Properties predicted by machine learning for materials that may not exist:

compound; space group; system; functional; remark; result
Bi3Ga2P6Se18Tl; P21/c, no. 14; -; ML-DFT-r2SCAN; -; clamped-ion permittivity ε_∞ computed with the r2SCAN functional 8.5
O6TlY3; R-3, no. 148; -; ML-DFT-HSE06; -; predicted energy gap 3.80 eV
Nb6C5–Ga2AsP(110) interface; -; -; ML-DFT-r2SCAN; -; interfacial energy σ 1.07 J/m²
Lu2O4Zn; C2/m, no. 12; (001) facet; ML-r²SCAN+rVV10; -; γ_surf 0.96 J/m²
B2As2O7F2; P1; -; ML-DFT-r2SCAN; -; clamped-ion dielectric permittivity ε(∞) 2.59
Ca dissolved in Cu at 800 K; -; -; ML-DFT-r2SCAN; -; free energy change per solute atom on segregation from the bulk to grain boundaries -1.33 eV
amorphous titanium-gallium-tellurium (23 at.% Ti, 20 at.% Ga and 57 at.% Te); -; -; ML-r²SCAN+rVV10; a learned potential made the glass; energy of formation from the elements -0.39 eV per atom
InMg6NaO8; Fm-3m, no. 225; Mg self-interstitial, optimal growth conditions for forming the defect; ML-r²SCAN with HSE06 band edges; further charges may be stable; formation energy for E_F in the middle of the band gap 3.08 eV
C2Ta3U; P63/mmc, no. 194; (10-10) facet; ML-DFT-r2SCAN; -; work function Φ 3.71 eV
amorphous Al2O3 with a crystalline SrRuC2 overlayer; -; -; ML-DFT-r2SCAN; "a learned potential made the glass; this method failed a lab check"; gate electrode EWF 3.52 eV
KNa2Nb3O18Te3; P4/mmm, no. 123; -; ML-DFT-r2SCAN; -; formation enthalpy -1.97 eV per atom
film of Pt(111) on SiO2(0001) (quartz structure); -; -; ML-r²SCAN+rVV10; this method failed a lab check; ideal work of separation 0.38 J/m²
AlGeHf2; Amm2, no. 38; -; ML-DFT-r2SCAN; -; intraband plasma frequency 4.10 eV
BiHoS5Ti; Pmc21, no. 26; -; ML-DFT-r2SCAN; without LO-TO splitting; highest Γ-point phonon frequency 377 cm^-1
CsPrSe3Sr; Cmcm, no. 63; for T = 300 K; ML-r²SCAN+rVV10; -; isotopically pure κ_ph 1.41 W/mK
ordered ScAl4.5Ga1.5Si0.25Sn0.5Ge0.25; P1, no. 1; -; ML-DFT-r2SCAN; -; room-temperature resistivity 21.6 μΩ-cm
bilayer Ta4Co2TiI12; -; -; ML-r²SCAN+rVV10; this method failed a lab check; W_sep 0.250 J/m²
Ru3Re on amorphous HfO2; -; -; ML-DFT-r2SCAN; "a learned potential made the glass; this method failed a lab check"; gate electrode EWF 4.30 eV
TiN(001) on YVO4(100) (zircon structure); -; -; ML-r²SCAN+rVV10 with HSE06 band edges; -; n-type Schottky barrier 0.15 eV
Mg2O5Sc2; Pbam, no. 55; -; ML-DFT-HSE06; without LO-TO splitting; highest Γ-point phonon frequency 713 cm^-1
Sc3TiZr2; P63/mmc, no. 194; -; ML-DFT-r2SCAN; -; predicted energy gap 0.00 eV
La4Rh20Sb3Y5; R-3m, no. 166; -; ML-DFT-r2SCAN; -; formation enthalpy -0.75 eV per atom
ordered Rb0.5Li0.5LaO2; Cmcm, no. 63; (100) facet, from the bulk band edges; ML-DFT-HSE06; -; E_vac − E_VBM 4.61 eV
AgGeInTe4; I-4, no. 82; -; ML-r²SCAN+rVV10; -; κ_L (avg., isotopically pure, 300 K, r2SCAN-BTE) 2.07 W/mK